Rough figures, taken from calculations and perturbed at random

Q: What does approximate r2SCAN meta-GGA give for In migration by the interstitial mechanism in La2O3 [P-3m1] (hexagonal, charge +3) (remark: The lowest form's or the saddle's largest moves, in the smaller cell and then in HSE06, add up to over 0.8 Å, so HSE06's value is less sure)?
A: The Em in the (0 0 1) plane is 1.6 eV.

Q: What does approximate HSE06 hybrid DFT give for B(i) diffusion in ordered Hf0.5Zr0.5O2 [Pc] (ordered ferroelectric, +3 charge state)?
A: The [1 0 0] migration barrier is 0.86 eV.

Q: What does approximate r2SCAN meta-GGA give for vanadium migration by the interstitial mechanism in AlN [P63mc] (wurtzite, charge +2, unpaired electrons: 3) (remark: r2SCAN's barrier changed by +0.47 eV from the smaller supercell to the larger, so it may not be converged in the cell's size)?
A: The Em in the (0 0 1) plane is 2.98 eV.

Q: What does approximate r2SCAN meta-GGA give for Mn(i) diffusion in LAO [R-3c] (rhombohedral, neutral, unpaired electrons: 1)?
A: The [1 2 -1] migration barrier is 1.7 eV.

Q: What does approximate r2SCAN meta-GGA give for Sn(i) diffusion in hafnia [P21/c] (monoclinic, neutral)?
A: The [1 0 1] migration barrier is 1.73 eV.

Q: What does approximate r2SCAN meta-GGA give for Va(Ge)-mediated Si(Ge) diffusion in germanium [Fd-3m] (diamond-cubic, -2 charge state, unpaired electrons: 2) (remark: The lowest form has the vacancy as far from the guest as the definition allows, so they may repel, and be kept together only by the definition; At the lowest form or the saddle a carrier is only weakly bound, and spreads over much of the supercell; If the spin changes on the way, to 0 unpaired electrons, the barrier in r2SCAN could be as low as 0.39 eV; If the spin changes on the way, to 0 unpaired electrons, the barrier in HSE06 could be as low as 0.41 eV)?
A: The 3D migration energy barrier Em is 0.63 eV.

Task: estimate the approximate r2SCAN meta-GGA result for Va(Al)-mediated Zn(Al) diffusion in aluminum arsenide [F-43m] (zinc-blende, -4 charge state) (remark: The guest and the vacancy have formal charges of one sign, so they may repel, and be kept together only by the definition).
Answer: 3D migration energy barrier Em 1.69 eV

Q: What does approximate HSE06 hybrid DFT give for Cl(i) diffusion in magnesium oxide [Fm-3m] (rock-salt, -1 charge state)?
A: The 3D migration energy barrier Em is 0.72 eV.

Q: What does approximate r2SCAN meta-GGA give for Ag(i) diffusion in tungsten disulfide [P63/mmc] (bulk 2H, +1 charge state)?
A: The Em in the (0 0 1) plane is 0.32 eV.

Task: estimate the approximate r2SCAN meta-GGA result for Au(i) diffusion in silica [P3221] (α-quartz, -1 charge state).
Answer: [0 0 1] migration barrier 0.48 eV

Q: What does approximate r2SCAN meta-GGA give for Ag(i) diffusion in silicon carbide [P63mc] (4H, +1 charge state)?
A: The Em in the (0 0 1) plane is 0.13 eV.

Q: What does approximate r2SCAN meta-GGA give for F(i) diffusion in tantalum nitride [P-6m2] (WC-type) (remark: In r2SCAN a form with the displaced host atom further from the guest, or the host further rearranged, lies up to 1.2 eV below the lowest compact form)?
A: The [0 0 1] migration barrier is 3.44 eV.